{"formula": "tetragonal Nb1 O5 Sb1", "sg": "P4/n, no. 85", "xc": "ML-r2SCAN+rVV10", "shear modulus μ [GPa]": 56}
{"formula": "interface between AgMg(110) and Ga2O3(100) (β-gallia type)", "xc": "ML-r2SCAN+rVV10 with HSE06 band edges", "Schottky barrier to the conduction band [eV]": 0.12}
{"formula": "ZnNiP2O7", "sg": "P21/c", "xc": "ML-HSE", "predicted band gap E_g [eV]": 5.55}
{"formula": "trigonal Ca3 Mn7 O18 Sn2", "sg": "P-3, no. 147", "case": "absolute temperature 300 K", "xc": "ML-r2SCAN+U", "κ_lat without phonon-isotope scattering [W/m-K]": 4.1}
{"formula": "In0.25Ga0.75As/Si0.9375Ge0.0625 on Si0.25Ge0.75(001)", "xc": "ML-HSE06 with spin–orbit coupling", "remark": "this method failed a lab check", "valence band offset (In0.25Ga0.75As relative to Si0.9375Ge0.0625) [eV]": 0.24}
{"formula": "interface between Ga(010) and SrO-terminated cubic perovskite-type SrTiO3(001)", "xc": "ML-r2SCAN+rVV10", "remark": "this method failed a lab check", "work of separation (WoS) [J/m^2]": 0.83}
{"formula": "Pt(111) on TiO2(110) (brookite structure)", "xc": "ML-r2SCAN+rVV10", "remark": "this method failed a lab check", "work of separation (WoS) [J/m^2]": 0.87}
{"formula": "Cu2SbBSe4", "sg": "I-4", "case": "at 300 K", "xc": "ML-r²SCAN", "κ_lat without phonon-isotope scattering [W/m-K]": 1.57}
{"formula": "BiInO3/PbSn0.5Ti0.5O3, strained to SrHf0.25Ti0.75O3 (001)", "xc": "an ML model of a dielectric-dependent hybrid with spin–orbit coupling", "remark": "this method failed a lab check", "conduction band offset (PbSn0.5Ti0.5O3 relative to BiInO3) [eV]": -0.36}
{"formula": "(010)-oriented monoclinic Li4 N6 Si2 Sr3 surface", "sg": "Cm, no. 8", "xc": "ML-r²SCAN", "surface formation energy [J/m^2]": 1.12}
{"formula": "Al3Tl deposited on amorphous HfO2", "xc": "ML-r²SCAN", "remark": "a learned potential made the glass; this method failed a lab check", "metal gate effective work function [eV]": 3.47}
{"formula": "amorphous AlGeAs (atomic ratio Al:Ge:As = 9:62:29)", "xc": "ML-r2SCAN with HSE06's shift", "remark": "a learned potential made the glass; this method failed a lab check", "predicted Tauc band gap [eV]": 0.71}
{"formula": "(110)-oriented cubic As4 C3 Rh1 Si1 Ti9 surface", "sg": "F-43m, no. 216", "xc": "ML-BEEF-vdW, on RPBE's structures", "BEEF-vdW oxygen adsorption energy E_ads [eV]": -2.16}
{"formula": "orthorhombic Ga4 Mn1 Ni1 Sc2", "sg": "Amm2, no. 38", "xc": "ML-r²SCAN", "formation enthalpy [eV/atom]": -0.57}
{"formula": "P4/mmm Ba2Nb5O9(001) on Fm-3m Cs2PtCl6(100), fit 2", "xc": "ML-r2SCAN+rVV10 with HSE06 band edges", "remark": "this method failed a lab check", "Schottky barrier to the conduction band [eV]": 0.77}
{"formula": "amorphous GeSiS (atomic ratio Ge:Si:S = 27:8:65)", "xc": "ML-HSE", "remark": "a learned potential made the glass", "predicted energy gap excluding band tails [eV]": 3.01}